Values estimated by a neural network for materials that may not exist (not first-principles results).

formula, symmetry, method, electron-phonon resistivity at 300 K [μΩ·cm]
CaFeSi3, "I4mm, #107", ML-r2SCAN, 40.0
Y3N2, P-3m1, ML-r2SCAN, 24.1
YCo2B2, I4/mmm, ML-PBEsol, 11.9
V7Fe8Co14Pd6Au5, "P4mm, #99", ML-PBEsol, 24.2
K2CaAu2, "P42/mnm, #136", ML-r2SCAN, 49
Ni3MoPd3Rh, "P-43m, #215", ML-r2SCAN, 28.8
Zr2NbOsB5, "P3m1, #156", ML-PBEsol, 21.6
Bi3P2S, "P63/mmc, #194", ML-PBEsol, 40.0
Mo2Cr3B2, Cmmm, ML-r2SCAN, 36.6
Au6Ga2Sb, "C2/m, #12", ML-r2SCAN, 23.2
Sc2Ti9C3N8, "P-3m1, #164", ML-PBEsol, 20.6
Y2Mg3N, "P-3m1, #164", ML-r2SCAN, 35.3